ML estimates:

bilayer WO3 by ML-r²SCAN+rVV10 (remark: this method failed a lab check) -> work of separation 0.423 J/m²
Ca3V2O8 (Cmce, no. 64) by ML-PBEsol+U (remark: without LO-TO splitting) -> highest-frequency Γ mode without LO–TO splitting 911 cm^-1
LaCoC2 (Amm2, no. 38) by ML-r2SCAN -> ΔH_f -0.26 eV/atom
ZnAlCS4 (I-4, no. 82) by ML-r2SCAN -> electronic part of the relative permittivity (ε_el) 5.06
Sr2YRuO6 (P2/m, no. 10) by ML-r2SCAN -> hole mass 3.9 m0
KNaAsRhO4 (P1, no. 1) by ML-r2SCAN -> r2SCAN high-frequency relative permittivity 3.90
Na2ZnNiN4 (P2/c, no. 13) by ML-r2SCAN -> G 26.1 GPa
In0.3125Ga0.6875As0.75Sb0.25/Al0.5Ga0.5As heterostructure, pseudomorphic on InP(001) by ML-HSE06+SOC (remark: this method failed a lab check) -> CBM of the second layer relative to the first layer 0.57 eV
a-Zr–Al–Si–O (22.8 at.% Zr, 6.9 at.% Al, 4.8 at.% Si and 65.5 at.% O) by ML-r²SCAN+rVV10 (remark: a learned potential made the glass) -> volumetric mass density 4.68 g/cm3
a-GaGeTeS (atomic ratio Ga:Ge:Te:S = 10:12:4:74) by ML-r2SCAN (remark: a learned potential made the glass) -> low-frequency dielectric constant 7.5
Cs2Al6Ge2Sb3As (Pm, no. 6) by ML-HSE06 -> predicted band gap 0.94 eV
Ca2NiMoO6 (I4/m), (100) surface by ML-r2SCAN -> IP 5.86 eV
HfNbNi2 (R3m), (11-20) surface by ML-RPBE -> work function 4.09 eV
Sr12Ga14O33 (I-4, no. 82), strontium antisite on the oxygen site by ML-DD-RSH-CAM (remark: further charges may be stable) -> (0/-) thermodynamic transition level above the valence band edge 5.15 eV
CoIr (Fd-3m, no. 227) by ML-r2SCAN -> Drude plasma energy ħΩ_p 6.73 eV
CaHf15Sn8N8 (Pm) by ML-LDA -> G 67 GPa
InOF (Pnma, no. 62), (100)-oriented surface by ML-r²SCAN+rVV10 -> IP 7.70 eV
Pd3Pb contact on Ga2AsP(001) by ML-r2SCAN -> γ_int 0.33 J/m²
Bi5Se (Imm2, no. 44), (110)-oriented surface by ML-r²SCAN+rVV10 -> work function 4.11 eV
Cr4Pd7PtO28 (R3m, no. 160) by ML-r²SCAN+rVV10 -> predicted band gap 0.78 eV
Zn2Si (Pnma, no. 62), (111)-oriented surface by an ML model of the study of adsorption in HSE06 (starting from r²SCAN's structures) -> H adsorption energy (HSE06) -0.02 eV
amorphous Si68N11C13H8 at 2.535 g/cm³ by ML-r2SCAN (remark: a learned potential made the glass) -> low-frequency dielectric constant 15.9
In0.375Ga0.625P/AlAs heterostructure, pseudomorphic on GaSb(001) by ML-HSE06+SOC (remark: this method failed a lab check) -> CBM of the second layer relative to the first layer 0.27 eV
Sr6CaBi4Se2S11 (P-1, no. 2) by ML-r2SCAN -> low-frequency dielectric constant 36.6
Y5Bi2O12 (C2/m, no. 12), (11-2)-oriented surface by ML-r2SCAN -> NH3 adsorption energy (r2SCAN) -1.24 eV
C5H9NO2 (P-1, no. 2) by ML-r²SCAN+rVV10 -> hole mass 7.4 m0
Ag4CdSi2Te7 (C2, no. 5) by ML-HSE06 with spin-orbit coupling where it matters, averaged at 300 K, over all directions -> average effective mass of holes with the HSE06 hybrid functional 0.51 m0
AlAs/In0.9375Ga0.0625P heterostructure, pseudomorphic on InAs0.25P0.75(110) by ML-HSE06+SOC (remark: this method failed a lab check) -> CBM of the second layer relative to the first layer -0.50 eV
ZnInGa2 (P21/m, no. 11) by ML-r2SCAN -> G 14.0 GPa
K2Sr2I4ClF (P-1, no. 2) by ML-r²SCAN+rVV10 -> conduction-band effective mass 0.43 m0
MgSeO4 (Pnma, no. 62), nitrogen at the oxygen position by ML-r²SCAN with HSE06 band edges (remark: further charges may be stable) -> (0/-) thermodynamic transition level above the valence band edge 2.82 eV
Zr8V5 (R-3m, no. 166), neutral vacancy on the vanadium sublattice, V-rich growth conditions by ML-r2SCAN -> ΔE_f 1.52 eV